Machine-learning estimates, not calculations

wurtzite GaN (P63mc), F on N's site next to Nb on Ga's site by ML-hybrid DFT (HSE06) -> pairing energy for EF = Ev + Eg/2 (> 0 is attractive) -1.09 eV
alpha-Al2O3 (R-3c, No. 167), scandium dopant on an aluminum site paired with an iron dopant on an aluminum site (Sc_Al–Fe_Al) by ML-hybrid DFT (HSE06) -> pairing energy for Fe_Al[2-] + Sc_Al[0] → (Fe_Al-Sc_Al)[2-] (> 0 is attractive) 0.5 eV
2H-MoS2 (P63/mmc), Mg on Mo's site next to interstitial Ni by surrogate hybrid DFT (HSE06) -> pairing energy for Mg_Mo[2-] + Ni_i[0] → (Mg_Mo-Ni_i)[2-] (> 0 is attractive) 1.33 eV
diamond cubic Si (Fd-3m, No. 227), substitutional tungsten dopant paired with a substitutional platinum dopant (W_Si–Pt_Si) by estimated hybrid DFT (HSE06) -> pairing energy for neutral pair from neutral constituents (> 0 is attractive) 1.55 eV
diamond (carbon), substitutional Mn dopant adjacent to a substitutional P dopant by ML-hybrid DFT (HSE06) -> pairing energy for Mn_C[1+] + P_C[1+] → (Mn_C-P_C)[2+] (> 0 is attractive) -1.66 eV
zinc-blende GaAs (F-43m, No. 216), chlorine interstitial defect paired with a zinc dopant on a gallium site (Cl_i–Zn_Ga) by estimated hybrid DFT (HSE06) -> pairing energy for neutral pair from neutral constituents (> 0 is attractive) 1.34 eV
B4 ZnO, native zinc interstitial paired with a chlorine dopant on an oxygen site (Zn_i–Cl_O) by estimated hybrid DFT (HSE06) -> pairing energy for Cl_O[1+] + Zn_i[2+] + 2 e⁻ → (Cl_O-Zn_i)[1+] (> 0 is attractive) -0.62 eV
anatase TiO2, nitrogen interstitial defect paired with a nitrogen dopant on an oxygen site (N_i–N_O) by ML-predicted hybrid DFT (HSE06) -> pairing energy for N_O[1-] + N_i[1+] → (N_O-N_i)[0] (> 0 is attractive) 1.12 eV